Estimates for ideal, clean interfaces

compound & theory & remark & interfacial work of separation [J/m2] \\
\hline
Mg(0001)/PrOI(001) junction & ML-predicted r2SCAN+rVV10 & this method failed a lab check: work of separation & 0.16 \\
LaScO3(100) (orthorhombic perovskite structure)–Na(110) interface & ML-predicted r2SCAN+rVV10 & this method failed a lab check: a work of adhesion's change between two substrates & 0.68 \\